Sb(01-15)/BaMg2As2(0001) interface
functional: ML-r²SCAN+rVV10 with HSE06 band edges
remark: this method failed a lab check
electron barrier: 1.10 eV

MnPt(110)/Bi2O2Se(101) interface
functional: ML-r²SCAN+rVV10 with HSE06 band edges
remark: this method failed a lab check
electron barrier: -0.54 eV

Im-3m Cs(111) on Fm-3m CdF2(111)
functional: ML-r²SCAN+rVV10 with HSE06 band edges
remark: this method failed a lab check
electron barrier: -0.06 eV

P-3m1 Ni2In3(10-10) on R-3m Cs2O(0001)
functional: ML-r²SCAN+rVV10 with HSE06 band edges
remark: this method failed a lab check
electron barrier: 1.67 eV

Ni3N(0001)/AlGaAs2(112) [zincblende (110)] interface
functional: ML-r²SCAN+rVV10 with HSE06 band edges
remark: this method failed a lab check
electron barrier: 0.71 eV

GdSb(100)/SiGe(110) interface
functional: ML-r²SCAN+rVV10 with HSE06 band edges
remark: this method failed a lab check; 4f levels left out
electron barrier: 0.74 eV

SrHg(111)/RbMnF3(110) interface
functional: ML-r²SCAN+rVV10 with HSE06 band edges
remark: this method failed a lab check
electron barrier: 1.60 eV

Ir(110)/GaGeTe(0001) interface
functional: ML-r²SCAN+rVV10 with HSE06 band edges
remark: this method failed a lab check
electron barrier: 0.45 eV

V(110)/LiO(11-20) interface, coincidence cell 3
functional: ML-r²SCAN+rVV10 with HSE06 band edges
remark: this method failed a lab check
electron barrier: 1.31 eV

MoN(10-11)/SrGa2Te4(110) interface, coincidence cell 2
functional: ML-r²SCAN+rVV10 with HSE06 band edges
remark: this method failed a lab check
electron barrier: 0.05 eV

HoAs(100)/PbSe(100) interface
functional: ML-r²SCAN+rVV10 with HSE06 band edges
remark: this method failed a lab check; 4f levels left out
electron barrier: -0.14 eV

Zr5Ge3(10-10)/Ca3VN3(001) interface
functional: ML-r²SCAN+rVV10 with HSE06 band edges
remark: this method failed a lab check
electron barrier: 0.54 eV

Pbcn W2C(101) on P3121 AlPO4(0001)
functional: ML-r²SCAN+rVV10 with HSE06 band edges
remark: this method failed a lab check
electron barrier: 2.93 eV

ScAl3(110)/GaPO4(0001) interface
functional: ML-r²SCAN+rVV10 with HSE06 band edges
remark: this method failed a lab check
electron barrier: 1.56 eV

ScB12(100)/Ca4As2O(001) interface
functional: ML-r²SCAN+rVV10 with HSE06 band edges
remark: this method failed a lab check
electron barrier: 0.67 eV

TiAl(101)/ZnTe(100) interface
functional: ML-r²SCAN+rVV10 with HSE06 band edges
remark: this method failed a lab check
electron barrier: 1.35 eV